Predictions of a model fitted to DFT for known or invented materials

When GdF3 (Pm-3m) is calculated with ML-r²SCAN, the effective mass (holes) is 3.7 m0.
We ran ML-r2SCAN+rVV10 on Sr13Sn3Bi2S16O3 (R3m) and found that its effective mass (holes) is 0.82 m0.
When Li2CdGeSe4 (Pmn21) is calculated with ML-r²SCAN, the effective mass (holes) is 1.12 m0.
We ran ML-r2SCAN+rVV10 on LaAl3Te6 (C2221) and found that its effective mass (holes) is 0.75 m0.
We ran ML-r2SCAN+rVV10 on C16H16N4O (P-1) and found that its effective mass (holes) is 9.5 m0.
We ran ML-r2SCAN+rVV10 on C15H14N2O2S (P-1) and found that its effective mass (holes) is 9.5 m0.
When Li2Th(OH)6 (P-3) is calculated with ML-r2SCAN+rVV10, the effective mass (holes) is 3.08 m0.
When BaEuI2F2 (P4mm) is calculated with ML-r2SCAN+rVV10, the effective mass (holes) is 48 m0.
When SnZr4(PO4)6 (R-3) is calculated with ML-r2SCAN+U, the effective mass (holes) is 15.9 m0.
We ran ML-r²SCAN on K6V2PoSeS6 (P-1) and found that its effective mass (holes) is 8.0 m0.
When Ir(CO3)2 (R-3) is calculated with ML-r2SCAN+U+rVV10, the effective mass (holes) is 4.8 m0.
We ran ML-r2SCAN+rVV10, without spin-orbit coupling, averaged at 300 K, over all directions on Na4CdSi2Se6 (C2) and found that its mean hole effective mass mh* is 2.00 m0.
We ran ML-r²SCAN on lithium europium tetraphosphate (LiEuP4O12) (P21) and found that its effective mass (holes) is 21.5 m0.
When MnMgCl4 (Cmc21) is calculated with ML-r2SCAN+U, the effective mass (holes) is 5.7 m0.
When Cu2Zn3S4 (P41212) is calculated with ML-r2SCAN+rVV10, the effective mass (holes) is 1.40 m0.
When ErOCl (Pmmn) is calculated with ML-r2SCAN+rVV10, the effective mass (holes) is 1.89 m0.
When Si18H14F4N2O2 (P-1) is calculated with ML-r2SCAN+rVV10, the effective mass (holes) is 1.69 m0.
When Ga3PSe3 (Pmn21) is calculated with ML-r2SCAN+rVV10, the effective mass (holes) is 0.87 m0.
We ran ML-r2SCAN+rVV10 on Sc3InB4Se9S3 (P-1) and found that its effective mass (holes) is 1.43 m0.
We ran ML-r2SCAN+rVV10 on Sn2Te2Se6 (R-3) and found that its effective mass (holes) is 0.46 m0.
When Ca3Ni3MnO8 (I4/mmm) is calculated with ML-r2SCAN+U, the effective mass (holes) is 1.40 m0.
When AlHfTaO6 (P21/c) is calculated with ML-r²SCAN, the effective mass (holes) is 2.90 m0.
We ran ML-r2SCAN+U on Ni3Mo7O20 (Cmmm) and found that its effective mass (holes) is 2.31 m0.
We ran ML-r²SCAN on TlCaSnF7 (C2) and found that its effective mass (holes) is 4.3 m0.
We ran ML-r2SCAN+rVV10 on C6H10O (P212121) and found that its effective mass (holes) is 10.3 m0.
We ran ML-r2SCAN+rVV10 on Si4O7Te (Cm) and found that its effective mass (holes) is 3.9 m0.
When Ag3SO4 (P-3m1) is calculated with ML-r²SCAN, the effective mass (holes) is 1.41 m0.
We ran ML-r²SCAN on Li4Ta2Bi4SO17 (P42/mnm) and found that its effective mass (holes) is 2.05 m0.
When Bi2TiO4Te (Imm2) is calculated with ML-r2SCAN+rVV10, averaged at 300 K, the mean hole effective mass mh* is 0.51 m0.
When TlLaS2 (R-3m) is calculated with ML-r2SCAN+rVV10, the effective mass (holes) is 0.43 m0.
We ran ML-r²SCAN on CdIrF6 (I4/mcm) and found that its effective mass (holes) is 9.2 m0.
When K3Pr3PaS8 (Pnna) is calculated with ML-r2SCAN+rVV10, the effective mass (holes) is 29.2 m0.